Rough figures, taken from calculations and perturbed at random

crystal & symmetry & system & method & remark & result \\
\hline
bixbyite indium oxide & - & F–Zr complex ($\mathrm{F_{i}}$–$\mathrm{Zr_{In}}$) & approximate HSE06 & F_i can rearrange into a lower defect & binding energy (positive if they attract) (between neutral defects) 2.16 eV \\
ZnO & P63mc & Na migration by the interstitial mechanism, wurtzite, charge +1 & approximate r²SCAN & - & migration barrier (within the (0 0 1) plane) 1.32 eV \\
SiC (silicon carbide) & P6$_3$mc, #186 & Mo diffusing interstitially, 4H, charge state +1, unpaired electrons: 1 & approximate r²SCAN & - & migration barrier (within the (0 0 1) plane) 3.36 eV \\
Si2N2O & Cmc21 & Mo migration by the interstitial mechanism, orthorhombic, charge +2, unpaired electrons: 4 & approximate r²SCAN & - & migration barrier (along [0 0 1]) 0.53 eV \\
diamond-cubic germanium & Fd$\bar{3}$m, #227 & As–As complex ($\mathrm{As_{Ge}}$–$\mathrm{As_{Ge}}$) & approximate HSE06 & - & binding energy (positive if they attract) (between neutral defects) 0.35 eV \\
C & Fd-3m & Be on C's site next to Mg on C's site & approximate HSE06 & - & transition level above valence band (0/-1) 2.17 eV \\
InGaZnO4 & P2/m & N on O's site next to Zn on Ga's site, an ordered alloy & approximate HSE06 & the host may rearrange around N_O–Zn_Ga(+2) & transition level below conduction band (+2/-1) 1.21 eV \\
HfZrO$_4$ (HZO) & Pc, #7 & Zr-site Y ($\mathrm{Y_{Zr}}$), an ordered alloy & approximate HSE06 & the host may rearrange around Y_Zr(+1) & transition level above valence band (+1/0) 0.17 eV \\